Estimates, from a fitted model

Columns: ML-estimated transverse sound velocity [km/s]; ML-estimated Debye temperature θ_D [kelvins]; ML-estimated highest phonon frequency [cm-1]
Cs₆Pb₃S₇Zn 1.38 135 310
H₄NiO₆S (C2/c) 2.99 469 3200
S1.12Rh0.98Sb0.63In0.27 2.89 338 380
As₃Fe₂Rh₃V₂Zr₃ 2.98 360 300
Ti₀.₂₅Zr₀.₇₅C₀.₉₇ (Fm-3m) 5.2 735 590
Ba2GeP2 2.34 253 330
FeH₃ 4.56 734 1800
Cl₃In 1.57 166 310
Ag₂BeS₄Sn 2.14 258 550
BeCa₂Sb₂ 2.58 274 460
HfOsSb 2.28 251 210
AgCdGdP₂ 2.30 258 300
GeC₁.₀₁₇B₀.₀₁₂Ga₀.₀₀₃ 5.2 720 820
BaZr2Fe2Cl14 1.88 205 360
IrPSb (F-43m) 3.19 391 430
BiLaO₆S 2.43 331 1100
ZrN₀.₇₄₈Ga₀.₁₈₇ 4.04 511 540
Cu₂Ga₀.₀₄Ge₀.₉₆Se₃ 2.03 242 280
Se₀.₇₄O₀.₂₆ 1.54 167 570
S₂TlY 2.21 228 270
Li₀.₈₅K₀.₁₅F 3.75 579 400
BiS₃Si (R-3) 1.91 219 630
CaEr₂Ge₂ (P4/mbm) 2.70 301 220
Mg2Si0.49Ge0.1Sn0.4As0.01 3.76 445 280
AlMo₂ 3.73 501 370
In₀.₀₄Cr₀.₉₆GeTe₃ 1.66 196 300
CaSi3H4WO12 3.07 437 2100
Ba₀.₉₂Ni₄Sb₁₀.₁Sn₁.₉ 2.39 253 220
GaH₂N (P6₃/mmc) 2.95 419 2700
BrLi₄NdO₈P₂ 3.15 452 1100
Mg₂Ge₀.₄₇₄Si₀.₃₁₆Sn₀.₂Sb₀.₀₁ 3.84 461 280
CoO₈Ta₄ 2.96 403 740